# Output of a DFT surrogate (not simulated directly)

| Crystal | Symmetry | Theory | Average electron effective mass [m0] |
|---|---|---|---|
| trigonal HfK₂S₃ | P-3 | ML-r²SCAN+rVV10 | 1.23 |
| rhombohedral lutetium tantalate | R-3m | ML-r²SCAN | 1.69 |
| monoclinic Mn₄Ti₂FrO₁₃ | C2/m | ML-r²SCAN+U | 5.0 |
| monoclinic Ag₄Tm₃YF₂₀ | C2/m | ML-r²SCAN | 9.0 |
| monoclinic Ir₂PtBa₄O₁₂ | C2/m | ML-r²SCAN | 5.4 |
| monoclinic Al₂AuLiS₄ | P2₁ | ML-r²SCAN, without spin-orbit coupling, over all directions | 0.42 |
| trigonal lithium vanadium oxyfluoride | P-3m1 | ML-r²SCAN+U+rVV10 | 4.9 |
| KScSb4Se10 | P4/nbm | ML-r²SCAN+rVV10 | 0.43 |
| CuNiO4 | C2/c | ML-r²SCAN | 2.17 |
| monoclinic Bi₁₅AgSbTe₂O₈F₃₈ | P2₁ | ML-r²SCAN+rVV10 | 15.9 |
| monoclinic TeH₂F₂ | P2₁ | ML-r²SCAN+rVV10 | 1.17 |
| trigonal AgFrGeF₆ | P312 | ML-r²SCAN | 0.58 |
| orthorhombic Ra₂SiS₄ | Pnma | ML-r²SCAN | 0.75 |
| monoclinic WCaF₅ | C2/c | ML-r²SCAN+U | 0.70 |
| triclinic Ni₃Rb₂SbO₈ | P-1 | ML-r²SCAN+U | 5.1 |
| 6H-WCr₂Ba₃O₉ | P6₃/mmc | ML-r²SCAN+U | 2.52 |
| C17H16Br2N2O2Zn | P-1 | ML-r²SCAN+rVV10 | 7.9 |
| cubic V₂InLi₃O₈ | P4₃32 | ML-r²SCAN | 6.9 |
| triclinic Si₂₄H₁₆Cl₄I₂V₄O₄Ru₂ | P-1 | ML-r²SCAN+rVV10 | 2.41 |
| orthorhombic HfP₂Se₇ | Fdd2 | ML-r²SCAN+rVV10 | 1.61 |
| Sc2HfVO6 | R3 | ML-r²SCAN+U | 5.7 |
| Bi2Mg7O10 | P21 | ML-r²SCAN+U | 0.68 |
| triclinic Cu₂CaF₆ | P-1 | ML-r²SCAN+rVV10 | 21.3 |
| monoclinic C₃H₂CuN₃Ta₂ | P2₁/c | ML-r²SCAN+rVV10 | 1.26 |
| orthorhombic VSc₂O₅ | Ama2 | ML-r²SCAN+U | 4.6 |
| C12H8HgN10S2 | Aea2 | ML-r²SCAN+rVV10 | 4.3 |
| LiCrGeS3 | P21/m | ML-r²SCAN+rVV10 | 2.21 |
| orthorhombic AlGeAs | Imm2 | ML-r²SCAN+rVV10 | 0.31 |
| triclinic C₁₀H₁₁Cl₃O₅ | P-1 | ML-r²SCAN+rVV10 | 8.0 |
| trigonal TcCsTeO₆ | P312 | ML-r²SCAN | 6.1 |
| monoclinic Si₁₀H₆F₂N₄ | P2₁ | ML-r²SCAN+rVV10 | 1.00 |
| RbNaAgCl3 | P21/m | ML-r²SCAN+rVV10 | 0.55 |